## Re$_{5}$As$_{4}$ in No. 25
ML-r²SCAN results
Fermi-level density of states: 0.368 per eV per atom

## Ca$_{2}$Na$_{4}$GeSb$_{4}$ in No. 13
ML-r²SCAN+rVV10 results
hole density-of-states effective mass: 0.87 mₑ

## Ga$_{3}$AuBa$_{2}$ in No. 8
ML-r²SCAN results
bulk/shear modulus ratio: 2.30

## Mn$_{2}$MgCa$_{2}$ in No. 71
ML-r²SCAN results
shear wave velocity: 2.87 km s⁻¹